Estimates, from a fitted model

# ML-estimated average atomic volume [Å³ per atom]
K3YbSe3O12 is 16.52
La3BiSe6 (space group No. 58) is 27.4
NiB2Pt2 is 10.73
H2LaO6P2V is 12.44
CPF7 is 14.68
Ag3Ba8In4N5 is 26.6
KSc2Zn3InSe8 is 25.2
Lu3Ge4Pd4 is 17.75
K3Mo2 is 42.5
Co12O5 is 10.44
PGd(WO4)2 is 12.86
N8H7ZnO2P is 9.74
YbGe4B is 17.65
Dy2Sn5Rh3 (space group No. 36) is 20.6
Mo0.67Nb0.33C (space group No. 225) is 10.58
SrCu2B is 18.20